Estimates for ideal, clean interfaces

compound; theory; remark; work of separation W_sep [J/m²]
P63/mmc WB2(0001) on P63mc PbI2(0001) [4H polytype]; ML-predicted r2SCAN+rVV10; this method failed a lab check: work of separation; 1.14
hexagonal zinc sulfide (0001)A [4H polytype]/trigonal praseodymium(III) oxide (0001) junction; ML-predicted r2SCAN+rVV10; -; 1